Correction: the ML-estimated melting temperature T_m of YSmO$_3$ is 2600 kelvin.